# A fitted model's guesses for real and hypothetical materials

Calculations on La–Cu metallic glass (80 at.% La and 20 at.% Cu, 2.488 g/cm3) with ML-r2SCAN+rVV10 (remark: a learned potential made the glass) yield an energy of formation from the elements of 0.1 eV/atom.
With ML-r2SCAN+rVV10, we obtain for a-HfAlOxNy (Hf:Al = 86:14, O:N = 73:27) (remark: a learned potential made the glass) an energy of formation from the elements of -3.1 eV/atom.
With ML-r2SCAN+rVV10, we obtain for a-La0.56Zr0.28Nb0.08Zn0.08O1.68 (remark: a learned potential made the glass) an energy of formation from the elements of -3.5 eV/atom.
With ML-r²SCAN, we obtain for amorphous Fe36B25Co39 (remark: a learned potential made the glass) an energy of formation from the elements of 0.0 eV/atom.
Calculations on a-Zr0.6La0.27Y0.13O1.8 with ML-r2SCAN+rVV10 (remark: a learned potential made the glass) yield an energy of formation from the elements of -3.7 eV/atom.
With ML-r2SCAN+rVV10, we obtain for a-Ge0.43Si0.19Se0.38 (remark: a learned potential made the glass) an energy of formation from the elements of -0.1 eV/atom.
With ML-r2SCAN+rVV10, we obtain for a-Al0.21Te0.34Se0.45 (remark: a learned potential made the glass) an energy of formation from the elements of -0.4 eV/atom.
Calculations on a-In0.3Ge0.41S0.29 with ML-r2SCAN+rVV10 (remark: a learned potential made the glass) yield an energy of formation from the elements of -0.2 eV/atom.
With ML-r2SCAN+rVV10, we obtain for a-Nb0.7Pb0.12Te0.12Si0.06O2.23 (remark: a learned potential made the glass) an energy of formation from the elements of -2.6 eV/atom.
Calculations on a-Ta0.55Y0.45O2.05 with ML-r2SCAN+rVV10 (remark: a learned potential made the glass) yield an energy of formation from the elements of -3.4 eV/atom.
Calculations on a-PLaOxNy (P:La = 77:23, O:N = 34:66) with ML-r2SCAN+rVV10 (remark: a learned potential made the glass) yield an energy of formation from the elements of -1.7 eV/atom.
Calculations on Fe0.74Hf0.13B0.13 metallic glass with ML-r²SCAN (remark: a learned potential made the glass) yield an energy of formation from the elements of 0.0 eV/atom.